Values estimated by a neural network for materials that may not exist (not calculations)

We ran ML-DFT (r2SCAN) on the (11-20) facet of Mg32TeSe25S6 [R3m] (from the bulk band edges) and found that its ionization potential (IP) is 5.89 eV.
When the (31-1) facet of barium gold oxide BaAu4O7 [C2/c] (from the bulk band edges) is calculated with ML-hybrid DFT (HSE06), the ionization potential (IP) is 6.83 eV.
We ran ML-hybrid DFT (HSE06) on the (311) facet of Ag2Mg2SO6 [C2/m] (from the bulk band edges) and found that its ionization potential (IP) is 6.23 eV.
We ran ML-hybrid DFT (HSE06) on the (001) facet of barium calcium tungsten nitride Ba2CaWN4 [Fddd] (from the bulk band edges) and found that its ionization potential (IP) is 2.95 eV.
We ran ML-hybrid DFT (HSE06) on the (001) facet of C9H10KNO3 [P21] (from the bulk band edges) and found that its ionization potential (IP) is 5.76 eV.
When the (110) facet of potassium niobium oxide K3NbO4 [I-43m] (from the bulk band edges) is calculated with ML-DFT (r2SCAN), the ionization potential (IP) is 3.97 eV.
When the (310) facet of yttrium oxide Y2O3 [Pbcn] (from the bulk band edges) is calculated with ML-hybrid DFT (HSE06), the ionization potential (IP) is 6.77 eV.
When the (110) facet of LaAs3O9 [I-4] (from the bulk band edges) is calculated with ML-DFT (r2SCAN), the ionization potential (IP) is 8.64 eV.
We ran ML-r2SCAN+rVV10 on the (001) facet of Nd2Be6Ag6Sn3S18 [P2] (from the bulk band edges) (remark: 4f levels left out) and found that its ionization potential (IP) is 5.86 eV.
When the (010) facet of Y15WO18(O2)7 [Cm] (from the bulk band edges) is calculated with ML-DFT (r2SCAN), the ionization potential (IP) is 4.04 eV.
We ran ML-hybrid DFT (HSE06) on the (001) facet of SrCu2GeSe2S2 [Cm] (from the bulk band edges) and found that its ionization potential (IP) is 4.89 eV.
We ran ML-DFT (r2SCAN) on the (11-1) facet of cesium barium niobium selenide CsBaNbSe4 [P21/m] (from the bulk band edges) and found that its ionization potential (IP) is 4.95 eV.
We ran ML-hybrid DFT (HSE06) on the (100) facet of melilite-type La2Be2GeO7 (from the bulk band edges) and found that its ionization potential (IP) is 6.50 eV.
We ran ML-hybrid DFT (HSE06) on the (10-11) facet of BaY2Ge2O8 [P-3] (from the bulk band edges) and found that its ionization potential (IP) is 7.55 eV.
We ran ML-hybrid DFT (HSE06) on the (101) facet of EuCuTeF [P4/nmm] (from the bulk band edges) and found that its ionization potential (IP) is 3.93 eV.
When the (100) surface of CaSO4 [Pnma] (from the bulk band edges) is calculated with ML-hybrid DFT (HSE06), the ionization potential (IP) is 7.57 eV.